NbAlGa [C222_1]
functional: ML-DFT-r2SCAN
G-modulus: 94 GPa